Compound	Space group	Case	Functional	Remark	Result
ZrN(100)/single-layer GaTe contact	-	-	ML-r2SCAN+rVV10	-	Wad (unrelaxed) 1.00 J/m^2
I4/mcm CuAl2(211) on P-4m2 InGaSb2(100) [zincblende (110)]	-	-	ML-r2SCAN+rVV10 with HSE06 band edges	this method failed a lab check	ΦBn -0.05 eV
WGe2 on Si(110), with segregated As	-	-	ML-r²SCAN	-	interface energy 0.94 J/m^2
LiCrHfSe4	P2/m	chromium-on-lithium antisite (Cr_Li)	ML-DD-RSH-CAM	further charges may be stable	(0/-1) defect level above the top of the valence band 1.70 eV
amorphous Si0.9Y0.1O0.65N0.86	-	-	ML-r2SCAN with HSE06's shift	a learned potential made the glass; this method failed a lab check	predicted Tauc gap energy ET 4.74 eV
Ca2SiO4(010) (Pnma)/CuBS2(101) (I-42d)	-	-	ML-r2SCAN+rVV10 with HSE06 band edges	-	hole barrier from the film into the substrate -2.37 eV
amorphous ZrO2-TiO2-SiO2 (23 mol% TiO2 and 11 mol% SiO2, balance ZrO2)	-	-	ML-r2SCAN+rVV10	a learned potential made the glass	elastic modulus 128 GPa
CeErInCo2	P-3m1	-	ML-r²SCAN	-	unscreened plasma frequency 2.26 eV
interface of GaSb with In0.5625Al0.375Ga0.0625As0.625P0.375 grown on InP(001)	-	-	ML-HSE06 with spin–orbit coupling	this method failed a lab check	hole barrier from the first layer into the second layer 1.17 eV
Zn4Ag3	I4/mmm	(001) surface plane	ML-r²SCAN	-	γ_surf 0.91 J/m^2
Ag with Cr in solid solution (550 K)	-	-	ML-r²SCAN	-	intergranular segregation free energy -0.04 eV
Tl2InTaS5	I4/m	(112) surface plane, from the bulk band edges	ML-HSE06	-	E_vac − E_VBM 6.03 eV
B6N6H10	C2/c	-	ML-r2SCAN+rVV10	without LO-TO splitting	ω_max(Γ) 3313 cm^-1
C13H13IO2	Cc	-	ML-r2SCAN+rVV10	-	formation energy -0.11 eV per atom
Mg2Sn4Ge2PdPt3	P4/mmm	-	ML-r²SCAN	-	predicted Eg 0.00 eV
amorphous Ga42As38Y20 oxide	-	-	ML-r²SCAN	a learned potential made the glass	E_form -2.47 eV per atom
Co2P–InAs(001) interface	-	-	ML-r²SCAN	-	interface energy 1.27 J/m^2
amorphous C61Ti39 oxide	-	-	ML-HSE06	a learned potential made the glass	predicted electronic gap counting tail states 4.26 eV
4H-SiC channel with an a-BPN4 dielectric	-	-	ML-r2SCAN with hybrid band edges	a learned potential made the glass; this method failed a lab check	conduction band offset (CBO, the insulator relative to the semiconductor) 2.28 eV
4H-SiC channel with an a-Al0.8Si0.2O1.37N0.15 dielectric	-	-	ML-r2SCAN with hybrid band edges	a learned potential made the glass; this method failed a lab check	conduction band offset (CBO, the insulator relative to the semiconductor) 1.18 eV
In4Ga3N7	P31	nitrogen interstitial (N_i)	ML-HSE06	further charges may be stable	(+1/0) defect level above the top of the valence band 1.36 eV
amorphous Si16Sb17S67	-	-	an ML model of a learned potential	-	density (d) 2.65 g cm⁻³
Zn(10-10)/single-layer ZrSe2 contact	-	-	ML-r2SCAN+rVV10 with HSE06 band edges	this method failed a lab check	ΦBn 0.26 eV
EuCrSO3	I4mm	-	ML-r²SCAN	without LO-TO splitting	ω_max(Γ) 787 cm^-1
MgN2	R-3m	(01-18) surface plane	ML-r²SCAN	-	γ_surf 0.62 J/m^2
amorphous Hf67Sr33 oxide	-	-	ML-r2SCAN+rVV10	a learned potential made the glass	E_form -3.63 eV per atom
Au(001) on ZnWO4(010) (wolframite structure)	-	-	ML-r2SCAN+rVV10	this method failed a lab check	work of separation W_sep 0.62 J/m^2
amorphous Al61B39 oxynitride with 22% N	-	-	ML-r2SCAN with HSE06's shift	a learned potential made the glass; this method failed a lab check	predicted Tauc gap energy ET 5.49 eV
Hf2CoNi6	C2/m	neutral missing nickel atom (V_Ni), nickel-rich environment	ML-r²SCAN	-	E_f 1.43 eV
LiMgScMoN4	Pc	-	ML-r²SCAN	without LO-TO splitting	ω_max(Γ) 867 cm^-1
MgBe3Ge4S8Cl8	Cc	-	ML-HSE06	-	predicted Eg 3.75 eV
Li(110) coating on sinoite-type Si2N2O(110)	-	-	ML-r2SCAN+rVV10 with HSE06 band edges	-	ΦBn 2.85 eV